{"formula": "rhombohedral LaFe12B6(10-11)", "sg": "R-3m", "xc": "ML-r²SCAN", "work function φ [eV]": 3.53}
{"formula": "cubic Rh2WAl(221)", "sg": "Fm-3m", "xc": "ML-r2SCAN+rVV10", "work function φ [eV]": 4.72}
{"formula": "trigonal YCoNi(0001)", "sg": "P-3m1", "xc": "ML-r²SCAN", "work function φ [eV]": 2.83}
{"formula": "tetragonal MnPd3(103)", "sg": "P4/mmm", "xc": "ML-r²SCAN", "work function φ [eV]": 4.68}